Rough figures, taken from calculations and perturbed at random

| Compound | Space group | Case | Functional | Remark | Result |
|---|---|---|---|---|---|
| monoclinic zirconium oxide | - | Ta(Zr)–V(O) pair | approximate HSE06 | - | association energy ((Ta(Zr)–V(O))^+2 formed from Ta(Zr)^+1 + V(O)^+1, isolated defects minus complex) -0.6 eV |
| 2H-molybdenum(IV) sulfide | No. 194 | Se(S)–V(Mo) pair | approximate HSE06 | - | association energy ((Se(S)–V(Mo))^0 formed from Se(S)^0 + V(Mo)^0, isolated defects minus complex) 0.37 eV |
| GaAs (gallium(III) arsenide) | - | Se(As)–Sn(Ga) pair | approximate HSE06 | - | association energy (neutral defects, isolated defects minus complex) 0.14 eV |
| Si (elemental silicon) | - | Au(Si)–O(i) pair | approximate HSE06 | - | association energy ((Au(Si)–O(i))^+1 formed from Au(Si)^+1 + O(i)^0, isolated defects minus complex) 0.24 eV |
| wurtzite AlN | P63mc | Li on Al's site next to Ti on Al's site | approximate HSE06 | - | association energy ((Li(Al)–Ti(Al))^-1 formed from Li(Al)^-2 + Ti(Al)^+1, isolated defects minus complex) 1.08 eV |
| baddeleyite-type hafnium dioxide | - | Si(Hf)–N(i) pair | approximate HSE06 | N_i can rearrange into a lower defect | association energy ((Si(Hf)–N(i))^-1 formed from Si(Hf)^0 + N(i)^-1, isolated defects minus complex) 1.28 eV |
| hexagonal lanthanum(III) oxide | - | Si(La)–H(i) pair | approximate HSE06 | - | association energy (n-type limit, EF = Ec, isolated defects minus complex) 0.03 eV |
| α-quartz silicon dioxide | - | C(Si)–K(i) pair | approximate HSE06 | - | association energy ((C(Si)–K(i))^0 formed from C(Si)^0 + K(i)^0, isolated defects minus complex) 2.97 eV |
| ordered Hf0.5Zr0.5O2 | No. 7 | F(O)–V(Zr) pair, modeled as an ordered alloy | approximate HSE06 | F_O–v_Zr(+1) can rearrange into a lower defect; the host may rearrange around F_O–v_Zr(+1); F_O–v_Zr can rearrange into a lower defect; v_Zr(0) can rearrange into a lower defect; the host may rearrange around v_Zr(0); v_Zr can rearrange into a lower defect | association energy ((F(O)–V(Zr))^+1 formed from F(O)^+1 + V(Zr)^0, isolated defects minus complex) 0.52 eV |
| tetragonal strontium titanium oxide | No. 140 | Sc(Ti)–V(O) pair | approximate HSE06 | sensitive to the host's soft mode; the perfect host can distort, which the reference lacks | association energy (neutral defects, isolated defects minus complex) 3.58 eV |
| Si2N2O (disilicon dinitride oxide) | No. 36 | Al(Si)–V(O) pair | approximate HSE06 | - | association energy (neutral defects, isolated defects minus complex) 1.29 eV |
| 2H-WS2 | P63/mmc | C on S's site next to Nb on W's site | approximate HSE06 | - | association energy (neutral defects, isolated defects minus complex) -0.6 eV |
| bixbyite yttrium(III) oxide | - | Ge(Y)–Hf(Y) pair | approximate HSE06 | some electrons of Ge_Y(-2) may be the host's own | association energy ((Ge(Y)–Hf(Y))^-2 formed from Ge(Y)^-2 + Hf(Y)^0, isolated defects minus complex) 1.22 eV |
| 4H-carborundum | No. 186 | N(i)–O(i) pair | approximate HSE06 | N_i–O_i can rearrange into a lower defect; N_i can rearrange into a lower defect | association energy ((N(i)–O(i))^-1 formed from N(i)^-1 + O(i)^0, isolated defects minus complex) 2.25 eV |
| alpha-Al2O3 | R-3c | Zn on Al's site next to Zn on Al's site | approximate HSE06 | - | association energy ((Zn(Al)–Zn(Al))^0 formed from Zn(Al)^0 + Zn(Al)^0, isolated defects minus complex) 0.25 eV |
| beta-gallia | No. 12 | Fe(Ga)–In(Ga) pair | approximate HSE06 | - | association energy ((Fe(Ga)–In(Ga))^+1 formed from Fe(Ga)^+1 + In(Ga)^0, isolated defects minus complex) 0.45 eV |